Surrogate-model predictions for possibly hypothetical materials

ML-r2SCAN run on ZnSbAsO6 in P-31c, #163 finished: hole mass = 4 m_e
ML-r2SCAN run on CaScGa7Pb6S19 in P21/c, #14 finished: hole mass = 2.1 m_e
ML-r2SCAN run on K2LiAlF6 in Fm-3m, #225 finished: hole mass = 6 m_e
ML-r²SCAN+rVV10, averaged at 300 K run on K3Zn3AsS6 in I-42d, #122 finished: mean hole mass = 2.1 mₑ